Surrogate-model predictions

[estimated r2SCAN+rVV10] Pt(001) deposited on WSi-terminated W5Si3-type W5Si3(110) (remark: this method has passed no lab check, and failed one on pairs that react): work of separation (WoS) = 5.38 J/m^2
[estimated r2SCAN+rVV10] Ta2B(001) on a CaS(100) substrate (remark: this method failed a lab check: work of separation): work of interfacial separation = 1.17 J/m^2
[estimated r2SCAN+rVV10] HfGe2(010) on a FePd(101) substrate: work of interfacial separation = 3.19 J/m^2
[estimated r2SCAN+rVV10] HfSiS(001) on an AgAlSe2(101) substrate (remark: this method failed a lab check: work of separation): work of interfacial separation = 0.3 J/m^2